Surrogate-model predictions

Calculations on the first-neighbour pair formed by Pd at a site normally held by Si and Ag at a site normally held by Si in Si-I with ML-estimated HSE06 yield an energy released by the reaction Ag_Si(-1) + Pd_Si(0) → Ag_Si–Pd_Si(-1) of 1.75 eV.
Calculations on substitutional Ca on the In sublattice beside C substituting for O in bixbyite In2O3 [Ia-3] with surrogate HSE06 yield a binding energy (attraction positive) for C_O(+4) + Ca_In(-1) → C_O–Ca_In(+3) of 1.85 eV.
With surrogate HSE06, we obtain for the Li_i defect and the Li_i defect on neighbouring sites in zinc-blende GaAs [F-43m] a binding energy in the neutral charge state of -0.12 eV.
Calculations on In on Zr's site next to P on O's site in monoclinic ZrO2 with surrogate HSE06 yield a binding energy evaluated at the conduction band's bottom of 0.22 eV.
Calculations on Ti occupying one Ga site adjacent to Y substituting for Ga in wurtzite GaN [P63mc] with estimated HSE06 yield a charge-conserving binding energy for Ti_Ga(+1) + Y_Ga(0) → Ti_Ga–Y_Ga(+1) of 0.17 eV.
With ML-HSE06, we obtain for the C_Al-Li_Al complex in wurtzite AlN a complex binding energy, C_Al(+1) + Li_Al(-1) → C_Al–Li_Al(0) of 1.44 eV.
With ML-HSE06, we obtain for the nearest-neighbour pair of the C-on-O substitution and substitutional Ta on the Sn site in rutile SnO2 a pair binding energy at total charge +7 of -1.66 eV.
Calculations on Na in place of one Mg atom paired with a S_O substitution in rock-salt MgO with estimated HSE06 yield a binding energy of the +3 complex of 2.29 eV.
With ML-HSE06, we obtain for Bi substituting for C paired with Cl on the C site in 4H-SiC an energy lowering upon pairing, Bi_C(+1) + Cl_C(+2) → Bi_C–Cl_C(+3) of -0.52 eV.
With ML-estimated HSE06, we obtain for interstitial C beside a Te_O substitution in monoclinic HfO2 a reaction energy gain for Te_O(0) + C_i(-2) → Te_O–C_i(-2) of 0.9 eV.
Calculations on a Be atom at an interstitial site paired with a F_i interstitial in germanium with ML-predicted HSE06 yield a complex binding energy, Be_i(+2) + F_i(-1) → Be_i–F_i(+1) of 1.07 eV.
With ML-HSE06, we obtain for Be on Ga's site next to Lu on Ga's site in monoclinic Ga2O3 a binding energy, neutral complex from neutral partners of 0.24 eV.